ML-r2SCAN gives the neutral Vac_Mg defect in orthorhombic Ir2Mg3P2 (space group Cmcm, orthorhombic) (magnesium chemical potential at its upper limit) a ΔE_f of 1.5 eV.
ML-r2SCAN gives the neutral Vac_O defect in tetragonal O3Sc2WZr (space group P4/nmm, tetragonal) (oxygen chemical potential at its upper limit) a ΔE_f of 6.0 eV.
ML-r2SCAN gives the neutral Vac_H defect in orthorhombic C7H9N (space group Fdd2, orthorhombic) (hydrogen chemical potential at its upper limit) a ΔE_f of 1.8 eV.
ML-r2SCAN gives the neutral Vac_C defect in rhombohedral CNi3 (space group R-3c, rhombohedral) (carbon chemical potential at its upper limit) a ΔE_f of 0.1 eV.